# A fitted model's guesses (not first-principles results)

Crystal	Space group	Functional	Electronic contribution to the dielectric constant
Mg4V6ON12	I-43m	ML-HSE06	6.7